Formula; Symmetry; System; Method; Remark; Result
amorphous Al44Si40Ta16 oxide; -; -; ML-r2SCAN meta-GGA; a learned potential made the glass; formation energy -2.98 eV/atom
orthorhombic TbGeO₃Cl; Pnma, #62; at T = 300 K; ML-r2SCAN meta-GGA; -; isotopically pure lattice thermal conductivity 3.7 W/(m K)
monoclinic Ni₄HfP₂; C2/m, #12; -; ML-r2SCAN meta-GGA; -; phonon-limited resistivity at 300 K 43.8 μΩ cm
monoclinic MoMgCa₂Sr₅O₁₁; C2/m, #12; -; ML-r2SCAN meta-GGA; -; bulk modulus 107 GPa
YPt2Pd; P63/mmc; (10-13) surface; ML-r²SCAN+rVV10; -; work function 4.21 eV
In₀.₆₂₅Al₀.₃₇₅As₀.₃₁₂₅P₀.₆₈₇₅/Al₀.₆₂₅Ga₀.₃₇₅As₀.₈₁₂₅P₀.₁₈₇₅ interface on GaAs(001); -; -; ML-HSE06 + SOC; this method failed a lab check; hole barrier from the first layer into the second 0.02 eV
Sr₃SiO(010) [Pnma]/Gd₂O₃(110) [Ia3̄] heterostructure; -; -; ML-r²SCAN+rVV10 with HSE06 band edges; 4f levels left out; valence offset (film less substrate) 4.16 eV
orthorhombic Zr₂Mg₃Sc₂ (100) surface; Cmmm, #65; -; ML-r2SCAN meta-GGA; -; surface energy 1.12 J/m²
melt-quenched amorphous SiTaAlOx (Si:Ta:Al = 57:24:19); -; -; ML-r2SCAN meta-GGA; a learned potential made the glass; predicted gap with tail states 3.79 eV
tetragonal Sn₄PbSe₅ (001) surface; I4/mmm, #139; -; ML-r2SCAN meta-GGA; -; adsorption energy of OH by r2SCAN 0.77 eV
trigonal Ce₂O₂S; P3̄m1, #164; -; ML-r2SCAN meta-GGA; -; hole mass 23.1 m_e
KIrO3; P-1; -; ML-HSE06 hybrid DFT; -; predicted band gap 1.46 eV
orthorhombic Rh₆Ir₄Ca; Cmcm, #63; -; ML-r2SCAN meta-GGA; -; plasma frequency 4.03 eV
monoclinic Y₂NBr₃; C2/m, #12; -; ML-HSE06 hybrid DFT; -; predicted band gap 3.06 eV
KCuO₂(110) [Cmcm]/K₂O(111) [Fm3̄m] heterostructure; -; -; ML-r²SCAN+rVV10 with HSE06 band edges; -; valence offset (film less substrate) -1.63 eV
melt-quenched amorphous Ge–Sb–Te–Se (28 at.% Ge, 23 at.% Sb, 19 at.% Te and 30 at.% Se); -; -; ML-r²SCAN+rVV10; a learned potential made the glass; formation energy -0.04 eV/atom
cubic MnNd₂Se₄; Fd3̄m, #227; -; ML-r²SCAN+rVV10; without LO-TO splitting; highest zone-center phonon 218 cm⁻¹
orthorhombic ZnBaP₁₄; Pnma, #62; -; ML-r2SCAN meta-GGA; -; mean lattice thermal conductivity with one isotope of each element at 300 K by the Boltzmann equation in r2SCAN 2.52 W/(m K)
monoclinic YCaSrSbO₆; P2₁/m, #11; -; ML-r2SCAN meta-GGA; -; electron effective mass 0.54 electron masses
tetragonal Au₆Rh₃Pt₂Fe₂Hf; P4̄m2, #115; -; ML-r2SCAN meta-GGA; -; predicted band gap 0.00 eV
ZnSe/CdSSe (37.5% Se) interface on GaAs(001); -; -; ML-HSE06 + SOC; this method failed a lab check; hole barrier from the first layer into the second 0.18 eV
melt-quenched amorphous Si–As–Sb–S (9 at.% Si, 18 at.% As, 4 at.% Sb and 69 at.% S); -; -; ML-HSE06 hybrid DFT; a learned potential made the glass; predicted gap without tail states 2.86 eV
LiAu4InSn6; C2; -; ML-r2SCAN meta-GGA; -; formation energy -0.17 eV per atom
Sr2Nb5TlO15; P4/mmm; -; ML-r2SCAN meta-GGA; -; electron effective mass 0.53 electron masses